Machine-learning estimates, not calculations

Within ML-predicted HSE06, beryllium in place of one gallium atom paired with an Y_Ga substitution in zinc-blende GaSb is found to have an association energy for Be_Ga(-1) + Y_Ga(0) → Be_Ga–Y_Ga(-1) of 0.12 eV.

The Se_P-Cl_i pair in zinc-blende InP was studied in ML-HSE06, where its fixed-charge binding energy for Se_P(+1) + Cl_i(-1) → Se_P–Cl_i(0) equals 0.48 eV.

Cd on Ge's site next to Y on Ge's site in α-quartz GeO2 (P3121) was studied in ML-HSE06, where its energy lowering upon pairing, Cd_Ge(-2) + Y_Ge(-1) → Cd_Ge–Y_Ge(-3) equals -1.3 eV.

Within ML-estimated HSE06, N on Ge's site next to a vacancy of Ge in SiGe, ordered as zinc blende (the real alloy is random) is found to have a fixed-charge binding energy (q = 0) of 0.99 eV.

A complex of the Mg-on-Ge substitution and one As atom in place of a host Ge atom at nearest-neighbour separation in diamond-cubic Ge (Fd-3m) was studied in estimated HSE06, where its binding energy when E_F lies at the valence band's top equals 1.02 eV.

A complex of Mg substituting for Si and Se on the O site in α-quartz SiO2 was studied in ML-predicted HSE06, where its binding energy of the pair in charge state 0 equals 4.14 eV.

Within ML-HSE06, a Ta_Al substitution next to a Li interstitial in wurtzite AlN is found to have a fixed-charge binding energy for Ta_Al(+2) + Li_i(+1) → Ta_Al–Li_i(+3) of -0.98 eV.

A complex of Ba on the Hf site and a Ge atom occupying a Hf site in Hf0.5Zr0.5O2 in hafnia's polar orthorhombic form, with Hf and Zr in alternate (001) planes was studied in estimated HSE06, where its binding energy with pair and constituents neutral equals 1.28 eV.

Ta on Hf's site next to interstitial vanadium (V, which isn't a vacancy) in monoclinic HfO2 (P21/c) was studied in estimated hybrid DFT (HSE06), where its association energy (energy cost of separating the pair) for (Ta_Hf–vanadium_i)^3+ formed from Ta_Hf^1+ + vanadium_i^2+ equals -0.37 eV.

O at a substitutional site adjacent to vanadium at an interstitial site in cubic diamond (carbon) was studied in ML-estimated HSE06 hybrid DFT, where its binding energy of the complex for EF at the CBM (positive means attraction) equals 4.92 eV.

A nearest-neighbor pair of K at a C site and Cl on the C site in 4H-SiC was studied in estimated HSE06, where its charge-conserving binding energy for Cl_C(+3) + K_C(+1) → Cl_C–K_C(+4) equals -0.08 eV.

Within surrogate HSE06, substitutional As on the O sublattice next to a missing Ga atom in beta-Ga2O3 (C2/m) is found to have a charge-conserving binding energy for As_O(-1) + v_Ga(-3) → As_O–v_Ga(-4) of -0.14 eV.

A nearest-neighbor pair of substitutional Nb on the W sublattice and Al in place of one W atom in bulk 2H-WSe2 was studied in estimated HSE06, where its binding energy (positive if they attract) (Al_W(-2) + Nb_W(-1) → Al_W–Nb_W(-3)) equals -0.91 eV.

Within ML-HSE06, vanadium (V, which isn't a vacancy) on Si's site next to interstitial Cr in diamond cubic Si (Fd-3m) is found to have a binding energy Eb (vanadium_Si⁻ + Cr_i⁺ → (vanadium_Si-Cr_i)⁰, positive if bound) of 1.21 eV.

The P-on-N substitution immediately neighbouring the La_Si substitutional defect in beta-Si3N4 (P63/m) was studied in surrogate HSE06, where its charge-neutral pair binding energy equals 1 eV.

Within surrogate HSE06, a nearest-neighbor pair of a Te atom occupying a P site and La on the Ga site in zinc-blende GaP is found to have a binding energy of the neutral pair of -0.02 eV.

The 1NN complex of one C atom in place of a host La atom with a single S atom replacing O in hexagonal La2O3 was studied in ML-predicted HSE06, where its binding energy evaluated at the conduction band's bottom equals 1.58 eV.

Within surrogate HSE06, the Fe_Si-Sc_Si pair in orthorhombic Si2N2O is found to have a pair binding energy (Fe_Si(-2) + Sc_Si(-1) → Fe_Si–Sc_Si(-3)) of -1.23 eV.

Within ML-estimated HSE06, a vacancy on the W sublattice and the Zn-on-W substitution side by side in bulk 2H-WS2 is found to have a binding energy, neutral complex from neutral partners of 1.55 eV.

A nearest-neighbor pair of a Li interstitial and Be in place of one La atom in rhombohedral LaAlO3 (R-3c) was studied in estimated HSE06, where its binding energy (positive if they attract) (Be_La(+1) + Li_i(+1) → Be_La–Li_i(+2)) equals 0.83 eV.

Within ML-predicted HSE06, the F-on-As substitution and Ga substituting for Al side by side in zinc-blende AlAs (F-43m) is found to have a neutral binding energy of 0.49 eV.

Within ML-estimated HSE06, one O atom in an interstitial position immediately neighbouring a vacancy left by a missing Zn atom in crystalline InGaZnO4, with Ga and Zn ordered in rows is found to have a binding energy in the neutral charge state of 1.99 eV.

Within ML-HSE06, the F_As-Ni_i complex in cubic BAs (F-43m) is found to have a binding energy associated with F_As(+1) + Ni_i(0) → F_As–Ni_i(+1) of 0.64 eV.

Within surrogate HSE06, a nearest-neighbor pair of Hf at a Zn site and an Ag_Zn substitution in ZnTe (F-43m) is found to have an energy gain upon Ag_Zn(-1) + Hf_Zn(+2) → Ag_Zn–Hf_Zn(+1) of 0.62 eV.